# Neural-network predictions (not simulated directly)

| crystal | method | remark | work of separation [J/m²] |
|---|---|---|---|
| BL FeCoS4 | ML-r2SCAN+rVV10 | this method failed a lab check | 0.68 |
| BL ReSeTe | ML-r2SCAN+rVV10 | this method failed a lab check | 0.34 |
| BL NbFeSe3 | ML-r2SCAN+rVV10 | this method failed a lab check | 0.32 |
| BL GeSeS | ML-r2SCAN+rVV10 | this method failed a lab check | 0.25 |